Read every value below as a machine-learned estimate of what the stated method would give, not as a calculation or measurement. Some random noise has been added.

The predicted total binding energy for a vacant site bordered by two N and two Be in substitutional positions in silicon (remark: all defects neutral), using ML-HSE06, is 7.6 eV.
System: indium on the Si sublattice in the interfacial region of CaAl<sub>2</sub>/Si(100) (remark: an idealized interface); functional: ML-r²SCAN; minimum segregation energy (interface minus semiconductor interior, at the most favourable site): -1.3 eV.
Modelling a vacancy of O next to Au on N's site in Si2N2O (Cmc21) with ML-HSE06, one finds that the binding energy of the complex (> 0 is attractive) for neutral defects is 2.80 eV.
When an extra scandium atom between lattice sites at the Si(100) face beneath a layer of amorphous B<sub>0.9</sub>Hf<sub>0.1</sub>O<sub>1.55</sub> (remark: an idealized interface; a learned potential made the glass) is treated with ML-r²SCAN, the interfacial dopant segregation energy is -2.58 eV.
Density functional theory with ML-r²SCAN puts the work of separation after relaxation for the Cr(110)/LiTaO<sub>3</sub>(10-10) stack with 0.62 ML of sulfur between the layers (remark: not checked against measurements) at 0.0 J/m^2.
ML-r²SCAN predicts the dopant segregation energy (positive if the dopant prefers the semiconductor interior to every interface site) for an interstitial molybdenum atom at the interface of Ge(110) with an overlayer of Mo<sub>3</sub>Si (A15) (remark: an idealized interface) to be about -3.3 eV.
With the ML-r²SCAN functional, the segregation energy per dopant atom for the O_i defect sitting between the V<sub>3</sub>Pd (relaxed from COD 1523039) film and the Si(111) surface (remark: an idealized interface) works out to -0.2 eV.
The ML-HSE06 number for the binding energy of the complex (isolated defects minus complex) for neutral defects of Ca on Ge's site next to interstitial O in zinc-blende SiGe (F-43m, an ordered alloy) is 1.85 eV.
In this work, the E_b for neutral defects (energy released on pairing) for Ga on Ge's site next to interstitial Al in diamond-cubic Ge (Fd-3m) at the ML-HSE06 level is 1.33 eV.
